1. Ca₂Mn₂C₂N in C2/m, monoclinic: ML-DFT (r2SCAN) intensity reflection coefficient at 633 nm 42 %